Estimates, from a fitted model

Columns: ML-estimated band gap energy [eV]; ML-estimated highest optical mode frequency [cm⁻¹]
ZrC8Br4O2: 2.65 2188
CsSn0.2Ge0.8Br3: 2.33 208
Rb3Ba3In3Bi2Se12: 1.74 217
Co0.5GeZn0.5Te3: 0.54 283
GaCsGe2S6: 3.26 465
Bi2MgB2O7: 3.33 1202
HoYbO3: 4.44 624
LiMgP0.9V0.1O4: 4.39 1146